Estimates, from a fitted model

Table. ML-estimated work function [electronvolts].
Er3Sb2 is 3.48
hafnium tantalum carbide (Hf0.95Ta0.05C0.91) is 4.08
scandium nitride (Sc2N) is 2.96
InGeTe is 4.41
HgSe0.42S0.58 is 5.21
potassium samarium bromide (K3SmBr6) is 3.99
cobalt rhodium oxide (Co0.72Rh2.28O4) is 5.22
NdWBrO3 is 4.30
InSnTl is 3.99
magnesium cadmium selenide (Mg0.68Cd0.32Se) is 4.88
ZrS0.3Se1.7 is 5.31
Li-Au compound Li0.9Au0.1 is 2.78
H2C5N2F3.68Cl0.32 is 5.45
lanthanum strontium boride (La0.16Sr0.84B6) is 2.79
europium boride (EuB2) is 2.42
europium silicide (EuSi4) is 4.05
La-Ca-Mn compound La0.44Ca0.56Mn6 is 3.53
Ce-Mn compound Ce3Mn is 2.88
BaSb6 is 4.12
Ca-Pd compound CaPd (Pm-3m, no. 221) is 3.11
Nd2GeTe4 is 4.55
TeBiF is 5.20
K-Cu compound K0.8Cu0.2 is 2.27
ordered CsReB3Se4.5S2.5 is 4.46